ML estimates for materials that may not exist (not first-principles results).

Formula, Space group, Method, Cohesive energy (E_coh) [eV per atom]
Bi3Al5Se12 (bismuth aluminum selenide), Ia-3d, ML-r2SCAN, 3.53
Ti3Ga3C5 (titanium gallium carbide), P63/mmc, ML-r2SCAN, 5.84
Eu2SiMoO8, I-4, ML-r2SCAN, 6.02
LaCoRhB2C, I-4m2, ML-r2SCAN, 6.19
intermetallic ZnNiAl4, R-3m, ML-r2SCAN, 3.67
Mg4Ti6N12Te, I-43m, ML-r2SCAN, 5.43
intermetallic AlMn2Ga2, I4/mmm, ML-r2SCAN, 3.31
Hf3Zr3AuSb2 (hafnium zirconium gold antimonide), P-62m, ML-r2SCAN, 5.61
intermetallic BaCa13Pd21Au21, R-3m, ML-r2SCAN, 3.98
YLaSi3 (yttrium lanthanum silicide), Cmcm, ML-r2SCAN, 5.19
Ni2ZnGe (nickel zinc germanide), Fm-3m, ML-r2SCAN, 3.85
CdSi3Os2O12, Cc, ML-r2SCAN, 5.67
intermetallic In2Ag8Al, Immm, ML-r2SCAN, 2.87
Ca6BiSb2S3, R-3m, ML-r2SCAN+rVV10, 4.23
NbCoSbP, Pm, ML-r2SCAN, 4.75
AgMn(SO4)2, C2/m, ML-r2SCAN, 4.35